According to ML-r²SCAN, cubic Sc<sub>6</sub>Ti<sub>2</sub>GeN [No. 225] has an elastic stiffness constant C<sub>11</sub> of 141 GPa.
At the ML-HSE06 level, monoclinic Mn<sub>3</sub>O<sub>2</sub>S<sub>4</sub> [No. 14] shows an estimated lowest direct bandgap of 1.23 eV.